two-layer NbNiTe$_5$ slab
functional: ML-r²SCAN+rVV10
remark: this method failed a lab check
reversible work of separation per unit interface area: 0.35 J/m2

Fdd2 PtF4(010) on P-31m Ta2N(0001)
functional: ML-r²SCAN+rVV10
remark: this method failed a lab check
work of separation (WoS): 5.8 J/m2

ScRhB2 (Pnma)
functional: ML-r2SCAN meta-GGA
intraband plasma frequency: 2.1 eV

ScAg3Ga2 (P4/nmm), (111) surface
functional: ML-r²SCAN+rVV10
workfunction: 4.2 eV

Ca4SiN4 (P21/c), Zr on Si's site, in the growth that favours it most
functional: ML-r²SCAN with HSE06 band edges
remark: further charges may be stable
E$_{form}$ (E$_F$ at midgap): 0.6 eV

monoclinic Sr$_2$Nb$_6$O$_{15}$(TeO$_3$)$_2$ (C2/m)
functional: ML-HSE06 hybrid DFT
ion-clamped dielectric constant: 4.5

orthorhombic Rh$_5$AgZn$_6$(001) surface (Immm)
functional: ML-DFT (PBEsol)
specific surface energy: 1.7 J/m2

Ba$_{0.53}$Al$_{0.3}$B$_{0.09}$Si$_{0.08}$O$_{1.275}$ glass
functional: ML-r²SCAN with HSE06's shift
remark: a learned potential made the glass; this method failed a lab check
estimated Tauc-plot optical bandgap: 5.0 eV

rhombohedral La$_4$Ho$_2$V$_2$Cr$_4$N$_9$ (R3)
functional: ML-r2SCAN meta-GGA
bulk modulus B: 145 GPa

CuPd(110)/rutile-type MgF$_2$(101)
functional: ML-r²SCAN+rVV10
remark: this method failed a lab check
interfacial cleavage energy: 0.6 J/m2

monoclinic Sc$_2$MoTi$_5$ (Cm)
functional: ML-r2SCAN meta-GGA
estimated E$_g$: 0.0 eV

tetragonal BaPt$_2$CuAl (I-4m2)
functional: ML-r2SCAN meta-GGA
intraband plasma frequency: 4.5 eV

face-centered cubic Rh, dilute-limit Co incorporation
functional: ML-r2SCAN meta-GGA
ΔH$_{sol}$ (elemental solute reference): 0.2 eV

rhombohedral CaScNi (R-3c)
functional: ML-r2SCAN meta-GGA
intrinsic resistivity at 300 K: 44 uOhm cm

monoclinic Mn(AsO$_4$)F(110) surface (C2/c)
functional: ML-r²SCAN+U
specific surface energy: 0.7 J/m2

triclinic TiSi$_3$Ni$_3$SnO$_{12}$ (P-1)
functional: ML-r²SCAN+U
valence-band hole effective mass: 8 mₑ

GeTe (C2)
functional: ML-HSE06 hybrid DFT
ion-clamped dielectric constant: 18

P-3m1 MgI$_2$(0001)/4H SiC(11-20) interface
functional: ML-r²SCAN+rVV10
remark: this method failed a lab check
work of separation (WoS): 0.3 J/m2

Ta-doped Rh at 500 K
functional: ML-r2SCAN meta-GGA
ΔG$_{seg}$ at grain boundaries: -0.2 eV

monoclinic Mg$_2$Cu$_2$BiF$_{10}$ (C2/m)
functional: ML-r2SCAN meta-GGA
formation energy per atom: -2.7 eV atom⁻¹

P2$_1$/c Pb$_2$O$_3$(10-2)/R-3c Al$_2$O$_3$(01-12) interface
functional: ML-r²SCAN+rVV10
remark: this method failed a lab check
work of separation (WoS): 1.2 J/m2

YAg3Al2 (Cmmm)
functional: ML-r2SCAN meta-GGA
bulk modulus B: 99 GPa

amorphous B2O3 on monolayer WSe2
functional: ML-r²SCAN with hybrid band edges
remark: a learned potential made the glass; this method failed a lab check
CBM of B$_2$O$_3$ relative to WSe$_2$: 2.9 eV

double perovskite Ca$_2$MgWO$_6$, point defect $\mathrm{S_{i}}$, in the growth regime where the defect forms most readily
functional: ML-r²SCAN with HSE06 band edges
remark: further charges may be stable
E$_{form}$ (E$_F$ at midgap): 4.1 eV